Rough figures, taken from calculations and perturbed at random

formula, symmetry, case, functional, remark, result
cubic BN, -, Li(i) in the +1 charge state, approximate r2SCAN, -, activation energy for migration (in all three dimensions) 1.65 eV
Cu2O, -, "Ga on interstitial sites, q = +1, cuprite", approximate HSE06, -, migration barrier (in all three dimensions) 0.98 eV
Y2O3, -, "+2 state of Pd_i, bixbyite, unpaired electrons: 2", approximate r2SCAN, "If the spin changes on the way, to 0 unpaired electrons, the barrier in r2SCAN could be as low as 1.27 eV; If the spin changes on the way, to 0 unpaired electrons, the barrier in HSE06 could be as low as 1.28 eV", migration barrier (in all three dimensions) 1.64 eV
AlAs, -, "Zr_Al–V_Al pair in the -2 charge state, zinc-blende", approximate HSE06, -, migration barrier (in all three dimensions) 1.8 eV
zinc-blende GaP, -, "F in interstitial configuration, q = -1", approximate r2SCAN, -, migration enthalpy (in all three dimensions) 1.28 eV
monoclinic HfO2, -, "interstitial Cu atoms, q = +2, unpaired electrons: 1", approximate r2SCAN, -, rate-limiting migration barrier (in all three dimensions) 3.22 eV
ZnSe, -, "Sc(Zn) diffusing via V(Zn) [-1], zinc-blende", approximate r2SCAN, -, migration barrier (in all three dimensions) 1.65 eV
ZrSiO4, I41/amd, "interstitial Mo in charge state +6, zircon-type", approximate HSE06, -, migration energy (along [0 0 1]) 1.55 eV
YOF, -, "Ca interstitial carrying total charge +2, rhombohedral", approximate r2SCAN, "In r2SCAN the search met a form with two or more host atoms on other elements' sites, 2.2 eV under the path's top", energy barrier for diffusion (excluding formation) (in all three dimensions) 4.24 eV
SiGe, F-43m, "migration of interstitial Fe, ordered zinc-blende, charge +1, unpaired electrons: 3", approximate HSE06, "The search reached its limit of time before it had tried every likely hop, so a lower path is likelier than usual", migration barrier (in all three dimensions) 0.36 eV
Si, Fd-3m, "interstitial Ta carrying total charge +1, diamond-cubic, unpaired electrons: 2", approximate r2SCAN, -, migration energy (in all three dimensions) 2.67 eV
SnO, P4/nmm, "W interstitial, q = +3, tetragonal, unpaired electrons: 1", approximate r2SCAN, "r2SCAN's barrier changed by +0.41 eV from the smaller supercell to the larger, so it may not be converged in the cell's size", activation energy for migration (within the (0 0 1) plane) 2.18 eV
In2O3, Ia-3, "migration of interstitial Sb, bixbyite, charge +5", approximate HSE06, "In r2SCAN a form with the displaced host atom further from the guest, or the host further rearranged, lies up to 1.4 eV below the lowest compact form", migration barrier (in all three dimensions) 1.39 eV
ZnS, F-43m, "vacancy-assisted Cl on S sites (with V_S) with charge +1, zinc-blende", approximate HSE06, -, rate-limiting migration barrier (in all three dimensions) 3.12 eV